According to ML-HSE06+D3, GaInTeSe2 [Cmc21] has a predicted VBM–CBM gap of 1.60 eV.

At the ML-HSE level, Ra2ErO3Cl [P4/nmm] (remark: 4f levels left out) shows a predicted VBM–CBM gap of 4.84 eV.

According to ML-r²SCAN, the (1 0 0) BeCN2 surface [I-4m2] has a VBM depth below vacuum of 6.11 eV.

At the ML-r²SCAN level, the Ba–Sr antisite pair in ordered Ba0.5Sr0.5Al2 [Immm] (charge: 0) shows a formation energy of a close antisite pair of 0.13 eV.

At the ML model of the study of adsorption in HSE06 (starting from r2SCAN's structures) level, the (3 0 -1) Ag2HgSnTe2S2 surface [C2] shows a HSE06 adsorption energy of CO of -0.19 eV.

At the ML-r²SCAN level, HfGe2 on In2AsP(110) shows an interface energy of 0.40 J/m^2.

At the ML-r²SCAN level, CoRuIn2 [P4/mmm] shows a shear modulus μ of 76 GPa.

At the ML-r²SCAN level, La2MgAg9 [P4/mmm] shows a bare plasma frequency ω_pl of 4.11 eV.

At the ML-r²SCAN level, the (0001) NaMg4As3 surface [R-3m] shows a surface formation energy of 0.45 J/m^2.

At the ML-r2SCAN+rVV10 level, amorphous C87H6Al7 at 2.895 g/cm³ (remark: a learned potential made the glass) shows a formation energy of 0.56 eV/atom.

At the ML-GGA-PBEsol level, the (1 0 0) TiSi2 surface [Fd-3m] shows an E_vac − E_F of 4.33 eV.

According to ML-r2SCAN with HSE06 band edges, Zr2Co on AlGaN2(10-10) (remark: this method failed a lab check) has an electron Schottky barrier of 1.61 eV.

At the ML-r2SCAN+U level, CuTaO3 [R-3c] shows a heat of formation of -2.30 eV/atom.

According to an ML model of a dielectric-dependent hybrid with spin–orbit coupling, the LaGaO3/CaSnxGe1−xO3 (x = 0.75) interface (substrate: PbZr0.5Hf0.5O3(001)) (remark: this method failed a lab check) has a conduction-band edge of CaSn0.75Ge0.25O3 above that of LaGaO3 of -1.71 eV.

According to ML-HSE06 on a learned potential's paths, Zn hopping between interstitial positions in ordered Cd0.5Zn0.5S [R3m] (ion charge: 2, path: the easiest) has an E_m of 0.82 eV.

According to ML-r²SCAN, the (11-20) ScGa3O6 surface [R-3] (from the bulk band edges) has a VBM depth below vacuum of 7.12 eV.

At the ML-r²SCAN level, YAgSe2 [P2_12_12_1] shows a hole effective mass m_p* of 0.62 m_e.

According to an ML model of a dielectric-dependent hybrid with spin–orbit coupling, the β-Al0.25In0.5Ga1.25O3/β-(AlxIn1−x)2O3 (x = 0.75) interface (substrate: β-Al0.5In0.5GaO3(001)) (remark: this method failed a lab check) has a valence-band edge of β-Al0.25In0.5Ga1.25O3 above that of β-Al1.5In0.5O3 of 0.44 eV.

At the ML-r2SCAN+rVV10 with HSE06 band edges level, I4/mmm Hf3Te2(001) on F-43m HfPdSn(100) (remark: this method failed a lab check) shows an electron Schottky barrier of 0.21 eV.

According to ML-r2SCAN with HSE06 band edges, GdSi on ZnO(0001) (remark: this method failed a lab check; 4f levels left out) has an electron Schottky barrier of -0.67 eV.

At the ML-r2SCAN+rVV10 level, glassy ZrSiAlON (25.4 at.% Zr, 9.1 at.% Si, 3.4 at.% Al, 38.5 at.% O and 23.6 at.% N) (remark: a learned potential made the glass) shows an elastic modulus (E) of 143 GPa.

According to ML-HSE, MnTa4O12 [P1] has a predicted VBM–CBM gap of 3.20 eV.

According to ML-r²SCAN, Co2Si on Si(110), with interfacial S has an interface energy of 0.52 J/m^2.

According to an ML model of the study of adsorption in HSE06 (starting from r2SCAN+rVV10's structures), the (0001) Ba3YN3 surface [P6_3/m] has a HSE06-calculated sulfur adsorption energy ΔE_S of -2.01 eV.